Surrogate-model predictions

Task: estimate the ML-estimated HSE06 result for the H(i)–Hf(i) center in ferroelectric orthorhombic hafnium oxide (remark: shallow levels aren't counted).
Answer: (2-/3-) triple acceptor level above the valence band 5.38 eV

Q: What does ML-HSE06 give for the B(Si)–N(i) center in quartz (silica) (#154) (remark: shallow levels aren't counted)?
A: The (2+/+) double donor level above the valence band is 0.42 eV.

Q: What does estimated HSE06 give for Ge on In's site next to Te on P's site in zinc-blende InP (F-43m) (remark: shallow levels aren't counted)?
A: The (2+/0) transition level above the valence band is 1.35 eV.

Task: estimate the ML-predicted HSE06 result for the v(O)–Li(i) center in beta-gallium oxide (remark: shallow levels aren't counted).
Answer: (3+/+) transition level above the valence band 2.39 eV

Task: estimate the estimated HSE06 result for the Ga(Sn)–Hf(Sn) center in α-tin monoxide (remark: shallow levels aren't counted).
Answer: (+/0) donor level above the valence band 0.14 eV

Q: What does ML-HSE06 give for O on Si's site next to interstitial Li in zinc-blende SiGe (F-43m) (an ordered alloy) (remark: shallow levels aren't counted)?
A: The (+/0) donor level above the valence band is 0.58 eV.

Task: estimate the ML-estimated HSE06 result for the Ta(Mo)–F(i) center in molybdenite (molybdenum disulfide) (#194) (remark: shallow levels aren't counted).
Answer: (-/2-) double acceptor level above the valence band 0.36 eV

Task: estimate the surrogate HSE06 result for the Ge(Al)–Sn(Al) center in corundum (alumina) (remark: shallow levels aren't counted).
Answer: (2+/0) transition level above the valence band 4.99 eV

Q: What does ML-HSE06 give for the Mn(In)–Fe(i) center in bixbyite indium oxide (remark: shallow levels aren't counted)?
A: The (3+/2+) triple donor level above the valence band is 0.74 eV.

Q: What does surrogate HSE06 give for the Nb(C)–O(i) center in diamond (carbon) (remark: shallow levels aren't counted)?
A: The (+/-) transition level above the valence band is 2.83 eV.

Task: estimate the ML-predicted HSE06 result for the Fe(Ga)–Si(Ga) center in gallium phosphide (remark: shallow levels aren't counted).
Answer: (+/0) donor level above the valence band 0.47 eV

Task: estimate the ML-estimated HSE06 result for the Se(S)–v(W) center in 2H-tungsten disulfide (remark: shallow levels aren't counted).
Answer: (0/-) acceptor level above the valence band 0.26 eV